# Approximate values from a learned model for possibly hypothetical materials (not calculations)

MgTe (magnesium telluride) (P63mc, No. 186), Nb_Te, in the growth that favours it most / ML-r²SCAN+rVV10 with HSE06 band edges (remark: further charges may be stable) / defect formation energy E^f for a mid-gap Fermi level: 3.47 eV
MgHgSn2P4 (I-4), In on Sn's site / an ML model of the study of a defect (r²SCAN, against HSE06's band edges) (remark: further charges may be stable) / mid-gap defect formation energy in the most favourable chemical-potential limit: 0.69 eV
Ba1 F10 Zr2 (C2/c, No. 15), C_i, in the growth that favours it most / ML-r²SCAN with HSE06 band edges (remark: further charges may be stable) / defect formation energy E^f for a mid-gap Fermi level: 3.01 eV
Ba2 Ca1 O7 Si2 (P-1, No. 2), Pt_Si, in the growth that favours it most / ML-r²SCAN with HSE06 band edges (remark: further charges may be stable) / defect formation energy E^f for a mid-gap Fermi level: 2.45 eV